Properties predicted by machine learning for known or invented materials (not calculations)

Formula & Symmetry & Case & Functional & Remark & Result \\
\hline
HfSiO4(100) (zircon structure) covered by La(111) & - & - & ML-r2SCAN+rVV10 & this method failed a lab check & W_sep 1.33 J m-2 \\
ZnO(0001) with a Pt3Ga overlayer & - & - & ML-DFT (r2SCAN) & - & interface energy E_int 1.03 J m-2 \\
cubic Ta3Zn3N & Fd-3m, #227 & - & ML-DFT (r2SCAN) & - & G 125 GPa \\
trigonal CaCuCo2Ge2 & P-3m1, #164 & - & ML-DFT (r2SCAN) & - & free-carrier plasma frequency 3.54 eV \\
orthorhombic RbInAsTe & Cmcm, #63 & N dopant on a Te site, under the most favorable growth conditions for the defect & ML-r2SCAN+rVV10 with HSE06 band edges & further charges may be stable & formation energy (E_F = E_g/2) 3.49 eV \\
InGaP2(110) with a Sb overlayer & - & - & ML-DFT (r2SCAN) & - & interface energy E_int 0.54 J m-2 \\
SiO2/HfO2 (amorphous, oxide dipole layer with Ga/Mo = 75/25) & - & - & ML-DFT (r2SCAN) & a learned potential made the glass; this method failed a lab check; the HfO2 is largely crystalline & Vth change 0.092 V \\
Si/Si0.96875Ge0.03125 on Si0.75Ge0.25(001) & - & - & ML-HSE06 + SOC & this method failed a lab check & VBO (Si relative to Si0.96875Ge0.03125) -0.02 eV \\
monoclinic Sr3P2IF4 & C2/c, #15 & - & ML-r2SCAN+rVV10 & - & enthalpy of formation -2.98 eV per atom \\
V14MoRh & P4/mmm & - & ML-DFT (r2SCAN) & - & predicted band gap E_g 0.00 eV \\
tetragonal AgBe2GaS4 & I-42m, #121 & - & ML-r2SCAN+rVV10 & - & bulk elastic modulus 86 GPa \\
a-Te0.58Si0.36Ge0.06 & - & - & ML-r2SCAN+rVV10 & a learned potential made the glass & elastic modulus (E) 21.2 GPa \\
CsDyS2 & R-3m & interstitial Cs, in the growth that favours it most & ML-r2SCAN+rVV10 with HSE06 band edges & further charges may be stable & formation energy (E_F = E_g/2) 2.14 eV \\
orthorhombic ZnBeTe2(010) surface & Pmn2_1, #31 & - & ML-DFT (r2SCAN) & - & surface formation energy 0.31 J m-2 \\
tetragonal BeNb2Ni & P-42m, #111 & - & ML-DFT (r2SCAN) & - & predicted band gap E_g 0.00 eV \\
orthorhombic Ba8Zn16CoPt7 & Pmm2, #25 & - & ML-DFT (r2SCAN) & - & predicted band gap E_g 0.00 eV \\
VP(10-10)/BaNb7O9(001) & - & - & ML-r2SCAN+rVV10 & this method failed a lab check & W_sep 1.11 J m-2 \\
GaPO4(01−12) (berlinite structure) covered by In(101) & - & - & ML-r2SCAN+rVV10 with HSE06 band edges & - & n-type barrier height 2.28 eV \\
a-Sc0.58La0.42Ox & - & - & ML-r2SCAN+rVV10 & a learned potential made the glass & volumetric mass density 5.10 g/cc \\
amorphous Hf48La46Al6 oxide & - & - & ML-r2SCAN+rVV10 & a learned potential made the glass & elastic modulus (E) 106 GPa \\
ZrClF3 & Cmc21 & (310) surface & ML-r2SCAN+rVV10 & - & surface formation energy 0.29 J m-2 \\
amorphous Au0.64Ta0.14Ti0.14B0.08 alloy & - & - & ML-DFT (r2SCAN) & a learned potential made the glass & volumetric mass density 14.54 g/cc \\
SiO2(001) (α-cristobalite structure) covered by CuPd(110) & - & - & ML-r2SCAN+rVV10 & this method failed a lab check & W_sep 1.67 J m-2 \\
cubic SrLa2Sb2 & Fm-3m, #225 & - & ML-r2SCAN+rVV10 & - & G 24.5 GPa \\
orthorhombic YS2Se & Cmcm, #63 & - & ML-DFT (r2SCAN) & - & ρ(300 K) 15.4 uOhm cm \\
Sr2CaP2 & Cmc21 & - & ML-DFT (r2SCAN) & - & enthalpy of formation -1.30 eV per atom \\
trigonal Mg3InCu2NiBi & P3m1, #156 & - & ML-DFT (r2SCAN) & - & free-carrier plasma frequency 4.80 eV \\
trigonal SiB5CP5 & P3m1, #156 & H interstitial & ML-DD-RSH-CAM & further charges may be stable & (+/0) defect level above the top of the valence band 0.99 eV \\
tetragonal Sc3HfN4 & I4_122, #98 & - & ML-r2SCAN+rVV10 & - & enthalpy of formation -2.24 eV per atom \\
Zr2Al2Zn3Mo4W & Fm-3m & (221) surface & ML-DFT (r2SCAN) & - & workfunction 4.08 eV \\
a-Zn0.5Si0.23Bi0.16Sn0.11O1.42 & - & - & ML-r2SCAN+rVV10 & a learned potential made the glass & volumetric mass density 5.63 g/cc \\
monoclinic Na2Sc2ZnHgTe6 & C2/m, #12 & - & ML-hybrid DFT (HSE06) & - & predicted band gap E_g 1.25 eV \\